Surrogate-model predictions for known or invented materials (not calculations):

Calculations on KPdC12 in Pm, #6 with ML-r²SCAN yield a resistivity at 300 K of 10.1 μΩ cm.